ML-r2SCAN+rVV10 gives the (10-10) surface of CoMoN3 in R-3 a work function of 5.06 eV.
ML-r²SCAN gives YB2 on top of AlGaN2(000-1) a γ_int of 0.16 J/m².
ML-r2SCAN+rVV10 gives Ca2V3O8 (calcium vanadium oxide) in No. 12 a B_0 of 141 GPa.
ML-r2SCAN+rVV10 gives CsBiBr4 in C2/m a m_e* of 0.69 m_0.
ML-r2SCAN+rVV10 gives Pnma Sb2Se3(100) on P21/m TiS3(10-1) (remark: this method failed a lab check) a work per unit area to separate the interface into two free surfaces of 0.27 J/m².
ML-r²SCAN gives the Zr-Pt-Cu compound Zr4PtCu in No. 124 a ħω_p of 2.57 eV.
ML-r²SCAN predicts that CaP4 (calcium phosphide) in No. 14 has a κ_L (avg., isotopically pure, 300 K, r2SCAN-BTE) of 3.6 W/(m K).
ML-r²SCAN predicts that the magnesium hexafluorotitanate (100) surface in No. 225 has an ionization potential (IP) of 10.19 eV.
ML-r2SCAN+rVV10 gives AlInN2(010) (Pmc21) [wurtzite (10-10)]/InPS4(100) (I-4) (remark: this method failed a lab check) a work per unit area to separate the interface into two free surfaces of 0.84 J/m².
ML-BEEF-vdW, on RPBE's structures predicts that the (10-11) surface of CoPdSi (cobalt palladium silicide) in No. 189 has a BEEF-vdW-computed energy of adsorption for CO of -1.69 eV.
ML-r2SCAN+U predicts that Cu7MgO8 in P4/mmm has an E_form of -1.01 eV atom⁻¹.
ML-r2SCAN+rVV10 predicts that CuScO2(11-22) (P63/mmc)/SrSi6N8(100) (Imm2) (remark: this method failed a lab check) has a work per unit area to separate the interface into two free surfaces of 2.58 J/m².
ML-r2SCAN+rVV10 gives GeSi2N4 in No. 6 a m_h* of 1.46 m_0.
ML-r2SCAN+U predicts that MnSn2F6 (manganese tin fluoride) in No. 15 has a m_e* of 0.98 m_0.
ML-RPBE predicts that the (100) surface of Li2GeSiS4 in Pmn21 has a RPBE-calculated adsorption energy E_ads for CO of -0.17 eV.
ML-r2SCAN+rVV10 gives P4H6N2O6 in No. 2 a m_e* of 1.35 m_0.
ML-r2SCAN with HSE06 band edges predicts that HfSn on top of β-Ga2O3(001) (remark: this method failed a lab check) has an n-type Schottky barrier height of -0.07 eV.
ML-r2SCAN+rVV10 gives CuPd(110) in contact with Nb2O5(100) (remark: this method failed a lab check) a reversible work per unit area to separate the interface into two free surfaces of 1.05 J/m².
ML-HSE06 + spin-orbit coupling gives AlAs/Al0.625Ga0.375As0.5625Sb0.4375 on InP(001) (remark: this method failed a lab check) a conduction band offset ΔE_c (positive if lower in AlAs) of 0.42 eV.
ML-r2SCAN+rVV10 with HSE06 band edges gives MoS2(0001) (P63/mmc) deposited on AlSb(110) (F-43m) a valence band offset ΔE_v (positive if lower in AlSb) of -0.54 eV.
ML-r²SCAN predicts that Ba2SrHgTe4 (barium strontium mercury telluride) in No. 71 has a r2SCAN high-frequency relative permittivity of 6.70.
ML-r²SCAN predicts that DyHfTiO6 in C2/c (remark: without LO-TO splitting) has a highest optical phonon frequency at Γ of 738 cm⁻¹.
ML-r2SCAN with HSE06 band edges gives an O interstitial in Y2Th2O7 (yttrium thorium oxide) in No. 227 (remark: further charges may be stable) a (0/+) charge transition level above the VBM of 0.61 eV.
ML-HSE gives Bi vacancy in CaMg2Bi2 in P-3m1 (remark: further charges may be stable) a (0/+) charge transition level above the VBM of 0.85 eV.
ML-r2SCAN+rVV10 with HSE06 band edges gives a CrB(010) (Cmcm) contact to SeO2(100) (P42/mbc) (remark: this method failed a lab check) an n-type Schottky barrier height of 2.50 eV.
an ML model of the study of a defect (r2SCAN+rVV10, against HSE06's band edges) gives H at an interstitial site in ordered AlSb0.75As0.25 in No. 215 (remark: further charges may be stable) a mid-gap defect formation energy in the most favourable chemical-potential limit of 1.68 eV.
ML-r2SCAN+rVV10 with HSE06 band edges gives a Te-on-Cd antisite in ordered Cd0.5Mg0.5Te in No. 156 (remark: further charges may be stable) a (0/+) charge transition level above the VBM of 0.59 eV.
ML-r²SCAN predicts that Ba6Y2Al2B2O15 in No. 1 has a B_0 of 96 GPa.
ML-r²SCAN predicts that melt-quenched amorphous Zn35.3Ga8In3.8O52.9 (remark: a learned potential made the glass) has a static relative permittivity of 12.5.
an ML model of a dielectric-dependent hybrid + spin-orbit coupling gives the LaInO3/PbSnO3 heterojunction, pseudomorphic on KTaO3(001) (remark: this method failed a lab check) a conduction band offset ΔE_c (positive if lower in LaInO3) of -1.49 eV.
ML-r2SCAN+rVV10 gives K4Ru2OBr10 in No. 139 a m_h* of 2.45 m_0.
ML-r2SCAN and r2SCAN+rVV10 predicts that KLiAl2SiSnS8 in No. 2 has an ε_∞ of 4.30.